Approximate values from a learned model for real and hypothetical materials:

ML-r2SCAN+rVV10 run on barium magnesium bismuth antimonide (BaMg2BiSb) (P3m1), Bi–Ba exchange defect, charge: 0 finished: antisite pair formation energy (nearby sites) = 4.85 eV
ML-r2SCAN meta-GGA run on strontium calcium gallium oxide (SrCaGa4O8) (Imm2), Sr–Ca exchange defect, charge: 0 finished: antisite pair formation energy (nearby sites) = 0.40 eV
ML-r2SCAN meta-GGA run on La-Ni-Ga compound La3Ni3Ga2 (Cmcm), La–Ni exchange defect, charge: 0 finished: antisite pair formation energy (nearby sites) = 2.28 eV
ML-r2SCAN+rVV10 run on Tl4PbTe3 (I4/mcm), Pb and Tl on each other's sites, charge: 0 finished: antisite pair formation energy (nearby sites) = 0.19 eV
ML-r2SCAN meta-GGA run on RhPdZnAl (P4mm), Al and Zn on each other's sites, charge: 0 finished: antisite pair formation energy (nearby sites) = 0.10 eV
ML-r2SCAN meta-GGA run on ZnCo2Ir6O12 (Aea2), Co and Ir on each other's sites, charge: 0 finished: antisite pair formation energy (nearby sites) = 0.11 eV
ML-r2SCAN meta-GGA run on Zr-Ga-Bi compound Zr5GaBi (I4/mmm), Zr–Ga exchange defect, charge: 0 finished: antisite pair formation energy (nearby sites) = 1.54 eV
ML-r2SCAN meta-GGA run on Ag2ZnGeSe2S2 (Pmn21), Zn and Se on each other's sites, charge: 0 finished: antisite pair formation energy (nearby sites) = 2.79 eV
ML-r2SCAN meta-GGA run on BInO3 (Pcca), B–In exchange defect, charge: 0 finished: antisite pair formation energy (nearby sites) = 4.25 eV
ML-r2SCAN+rVV10 run on YTh2ScAg2Te8 (P31m), Th–Y exchange defect, charge: 0 finished: antisite pair formation energy (nearby sites) = 0.00 eV
ML-r2SCAN meta-GGA run on potassium vanadium oxide (K4V2O7) (C2/m), V–K exchange defect, charge: 0 finished: antisite pair formation energy (nearby sites) = 4.62 eV
ML-r2SCAN meta-GGA run on Sc6Al9Si2W3 (P63/mmc), Al–Si exchange defect, charge: 0 finished: antisite pair formation energy (nearby sites) = 0.55 eV
ML-r2SCAN meta-GGA run on hafnium aluminum silicide (HfAl2Si) (I-4m2), Al–Si exchange defect, charge: 0 finished: antisite pair formation energy (nearby sites) = 0.49 eV
ML-r2SCAN meta-GGA run on gallium indium nitride (Ga3InN) (Pm-3m), In–Ga exchange defect, charge: 0 finished: antisite pair formation energy (nearby sites) = 0.15 eV
ML-r2SCAN meta-GGA run on Ru3AsO (I4/mcm), As and Ru on each other's sites, charge: 0 finished: antisite pair formation energy (nearby sites) = 3.39 eV
ML-r2SCAN+rVV10 run on SrScSi3Sb5 (P63mc), Sb–Si exchange defect, charge: 0 finished: antisite pair formation energy (nearby sites) = 0.62 eV